## hexagonal CoP (space group P6₃/mmc), paired Co-on-P and P-on-Co antisites, charge: 0
ML-DFT (r2SCAN) results
energy to exchange two nearby atoms: 4.45 eV

## trigonal SrSb₂O₆ (space group P3̄1m), paired Sb-on-Sr and Sr-on-Sb antisites, charge: 0
ML-DFT (r2SCAN) results
energy to exchange two nearby atoms: 7.83 eV